Surrogate-model predictions

Q: What does ML-estimated HSE06 give for vanadium in an interstitial position neighboring Hf on the O site in m-HfO₂?
A: The Eb for neutral pair from neutral constituents (positive = bound) is 1.57 eV.

Task: estimate the estimated HSE06 result for substitutional N on the Si site next to Au substituting for Si in 4H-SiC.
Answer: pair binding energy (Au_Si(0) + N_Si(+1) → Au_Si–N_Si(+1)) 0.81 eV

Task: estimate the ML-predicted HSE06 result for Be on Ga's site next to Lu on Ga's site in wurtzite GaN.
Answer: neutral complex dissociation energy 0.31 eV

Task: estimate the ML-HSE06 result for Ge substituting for Si as a nearest neighbour of Br substituting for O in low quartz (SiO2).
Answer: energy gain upon Br_O(-1) + Ge_Si(0) → Br_O–Ge_Si(-1) 1.27 eV

Q: What does estimated HSE06 give for the Sr_Si-Sr_Si complex in beta-Si3N4?
A: The binding energy of the complex formed via Sr_Si(-1) + Sr_Si(-1) → Sr_Si–Sr_Si(-2) is 0.85 eV.